Machine-learning estimates, not calculations

film of IrGe(011) on Gd₃GaO₆(110)
functional: ML-estimated r²SCAN+rVV10
remark: this method failed a lab check: work of separation
work per unit area to separate the interface into two free surfaces: 1.37 J/m2

film of tantalum diantimonide (101̄) on YRh₂(100)
functional: ML-estimated r²SCAN+rVV10
work per unit area to separate the interface into two free surfaces: 2.53 J/m2

film of platinum silicide (101) on magnesium boron nitride (101̄0)
functional: ML-estimated r²SCAN+rVV10
remark: this method failed a lab check: work of separation
work per unit area to separate the interface into two free surfaces: 1.73 J/m2

film of lanthanum copper oxysulfide (102) on germanium selenide (100)
functional: ML-estimated r²SCAN+rVV10
work per unit area to separate the interface into two free surfaces: 0.69 J/m2

film of LaCd(100) on niobium diboride (0001)
functional: ML-estimated r²SCAN+rVV10
work per unit area to separate the interface into two free surfaces: 3.86 J/m2

film of tantalum arsenide (101) on Na₂PtO₂(001)
functional: ML-estimated r²SCAN+rVV10
remark: this method failed a lab check: work of separation
work per unit area to separate the interface into two free surfaces: 0.71 J/m2

Pm-3m PrB6(111) on P4/mbm KAlF4(102)
functional: ML-estimated r²SCAN+rVV10
remark: this method failed a lab check: work of separation
work per unit area to separate the interface into two free surfaces: 0.36 J/m2

AgMg(110) on Hf-ended SrHfO3(101) (orthorhombic perovskite structure)
functional: ML-estimated r²SCAN+rVV10
remark: this method failed a lab check: a work of adhesion's change between two substrates
reversible work per unit area to separate the interface into two free surfaces: 1.13 J/m2

film of PrPt₂(111) on titanium nitride (100)
functional: ML-estimated r²SCAN+rVV10
work per unit area to separate the interface into two free surfaces: 1.85 J/m2

film of palladium monotelluride (101̄0) on Zr₂InN(0001)
functional: ML-estimated r²SCAN+rVV10
work per unit area to separate the interface into two free surfaces: 3.29 J/m2

P6/mmm La10Si8O3(10-10) on Pm-3m PrHg(111)
functional: ML-estimated r²SCAN+rVV10
work per unit area to separate the interface into two free surfaces: 1.74 J/m2

film of Ti₅Te₄(100) on NdMg₂(110)
functional: ML-estimated r²SCAN+rVV10
work per unit area to separate the interface into two free surfaces: 1.14 J/m2

film of platinum(II) sulfide (101) on Sr₄P₂O(001)
functional: ML-estimated r²SCAN+rVV10
work per unit area to separate the interface into two free surfaces: 1.2 J/m2

film of HoRh(110) on magnesium cyanamide (011̄2)
functional: ML-estimated r²SCAN+rVV10
remark: this method failed a lab check: work of separation
work per unit area to separate the interface into two free surfaces: 0.89 J/m2

film of dirhodium phosphide (110) on hafnium disulfide (0001)
functional: ML-estimated r²SCAN+rVV10
remark: this method failed a lab check: work of separation
work per unit area to separate the interface into two free surfaces: 0.7 J/m2

film of LuPd(111) on Sr₄P₂O(101)
functional: ML-estimated r²SCAN+rVV10
remark: this method failed a lab check: work of separation
work per unit area to separate the interface into two free surfaces: 1.58 J/m2